Values estimated by a neural network for known or invented materials (not calculations)

Calculations on Sr6CuZn (Amm2) with ML-r2SCAN meta-GGA yield a bandgap calculated with spin–orbit coupling (SOC) of 0.00 eV.
Calculations on TiHf<sub>5</sub>Ca<sub>4</sub>TeO<sub>15</sub> (No. 2) with ML-r2SCAN+rVV10 yield an E<sub>CB2</sub> − E<sub>CB1</sub> of 0.16 eV.